Estimates for ideal, clean interfaces

ML-predicted r2SCAN+rVV10 gives a Co (0001)/In2O3 (0001) (corundum type) stack (remark: this method failed a lab check: a work of adhesion's change between two substrates) an interface separation energy of 1.34 J/m^2. ML-predicted r2SCAN+rVV10 predicts that a film of hexagonal Pm (0001) on FeB-type TiB (210) has a work of separation per unit area of 2.81 J/m^2. ML-predicted r2SCAN+rVV10 gives a film of tetragonal InGaP2 (100) [zincblende (110)] on cubic KMgF3 (100) a work of separation per unit area of 0.43 J/m^2. ML-predicted r2SCAN+rVV10 predicts that a film of tetragonal Nb5Se4 (100) on tetragonal SnO2 (110) (remark: this method failed a lab check: work of separation) has a work of separation per unit area of 0.53 J/m^2. ML-predicted r2SCAN+rVV10 predicts that a film of SiC (110) (F-43m) on post-perovskite CaPtO3 (110) has a work of separation per unit area of 3.94 J/m^2. ML-predicted r2SCAN+rVV10 predicts that a film of CaF2-type NiSi2 (110) on orthorhombic Bi2SiO5 (100) (remark: this method failed a lab check: work of separation) has a work of separation per unit area of 1.6 J/m^2. ML-predicted r2SCAN+rVV10 gives a film of cubic TiRu (100) on cubic ScPt3 (111) a work of separation per unit area of 4.55 J/m^2. ML-predicted r2SCAN+rVV10 gives a film of hexagonal LaZn5 (0001) on cubic PdCu3 (111) a work of separation per unit area of 3.33 J/m^2.